Machine-learning estimates, not calculations

BaAgP(10-10)/GaSe(0001) (P6_3/mmc) interface by ML-estimated r2SCAN+rVV10 => work of separation 0.33 J/m^2
BaAgSb(10-10)/ScNbO4(010) interface by ML-estimated r2SCAN+rVV10 => work of separation 0.62 J/m^2
Na2S(111)/rhombohedral Al2O3(0001) interface by ML-estimated r2SCAN+rVV10 => work of separation 2 J/m^2
Fe(111)/Th(111) interface by ML-estimated r2SCAN+rVV10 => work of separation 4.04 J/m^2
interface between K(110) and TiC(001) by ML-estimated r2SCAN+rVV10 (remark: this method has passed no lab check, and failed one on pairs that react) => work of separation 0.66 J/m^2
Ni3Se2(01-12)/Fe(100) interface by ML-estimated r2SCAN+rVV10 => work of separation 2.43 J/m^2
Pt2Si(101)/Pt2Ge3(001) interface by ML-estimated r2SCAN+rVV10 => work of separation 2.17 J/m^2
CuPd(110) on LaGaO3(010) (orthorhombic perovskite structure) by ML-estimated r2SCAN+rVV10 (remark: this method failed a lab check: a work of adhesion's change between two substrates) => work of separation 1.88 J/m^2
P-4m2 AlInP2(001) [zincblende (100)] on P-4m2 InGaAs2(100) [zincblende (110)] by ML-estimated r2SCAN+rVV10 => work of separation 0.74 J/m^2
F-43m AlP(100) on R-3m KSmS2(10-14) by ML-estimated r2SCAN+rVV10 => work of separation 0.84 J/m^2
Pm-3m VTc(111) on Im-3m W(110) by ML-estimated r2SCAN+rVV10 => work of separation 5.14 J/m^2
interface between Zn(0001) and Sc-terminated ScB2(0001) by ML-estimated r2SCAN+rVV10 (remark: this method has passed no lab check, and failed one on pairs that react) => work of separation 2.42 J/m^2
I4/mcm Fe2B(001) on C2/m Ni3Sn4(100) by ML-estimated r2SCAN+rVV10 => work of separation 3.25 J/m^2
Mo3Si(111)/RbSmO2(0001) interface by ML-estimated r2SCAN+rVV10 (remark: this method failed a lab check: work of separation) => work of separation 0.58 J/m^2
LaAsTe(001)/TaBO4(110) interface by ML-estimated r2SCAN+rVV10 => work of separation 1.09 J/m^2
LiTl(110)/VIr3(110) interface by ML-estimated r2SCAN+rVV10 => work of separation 3.17 J/m^2
NbAs(101)/MgRh2O4(110) interface by ML-estimated r2SCAN+rVV10 (remark: this method failed a lab check: work of separation) => work of separation 3.52 J/m^2
Cr3C(001)/TaAs(001) interface by ML-estimated r2SCAN+rVV10 => work of separation 5.33 J/m^2
P63/mmc Ti(10-11) on R-3m LiCoO2(10-14) by ML-estimated r2SCAN+rVV10 (remark: this method failed a lab check: work of separation) => work of separation 4.42 J/m^2
Im-3m Fe(100) on Cmcm TaB(010) by ML-estimated r2SCAN+rVV10 => work of separation 4.93 J/m^2
P-3m1 HfSe2(0001) on P-3m1 BaMg2As2(0001) by ML-estimated r2SCAN+rVV10 => work of separation 0.43 J/m^2
P42/nmc ZrO2(100) on P63mc AlN(11-20) by ML-estimated r2SCAN+rVV10 => work of separation 2.12 J/m^2
interface between TiN(001) and CaCO3(10−14) by ML-estimated r2SCAN+rVV10 (remark: this method failed a lab check: a work of adhesion's change between two substrates) => work of separation 0.77 J/m^2
R-3m PtTe(0001) on Fm-3m LiF(100) by ML-estimated r2SCAN+rVV10 (remark: this method failed a lab check: work of separation) => work of separation 0.22 J/m^2
P42/mnm MoO2(101) on R3m NiS(10-11) by ML-estimated r2SCAN+rVV10 => work of separation 1.79 J/m^2
CaTi2O4(001)/MoP(10-10) interface by ML-estimated r2SCAN+rVV10 => work of separation 1.93 J/m^2
P-3m1 PdTe2(0001) on Im-3m W(111) by ML-estimated r2SCAN+rVV10 => work of separation 2.63 J/m^2
NdHg(110)/ZrC(100) interface by ML-estimated r2SCAN+rVV10 => work of separation 1.88 J/m^2
Co2AlSi2(0001)/VNi3(001) interface by ML-estimated r2SCAN+rVV10 => work of separation 4.57 J/m^2
Li2CeP2(0001)/KInTe2(100) interface by ML-estimated r2SCAN+rVV10 => work of separation 0.3 J/m^2
P-6m2 LiPd(0001) on F-43m BeS(100) by ML-estimated r2SCAN+rVV10 (remark: this method failed a lab check: work of separation) => work of separation 1.43 J/m^2
CoB(210)/ZrRh3(100) interface by ML-estimated r2SCAN+rVV10 => work of separation 4.88 J/m^2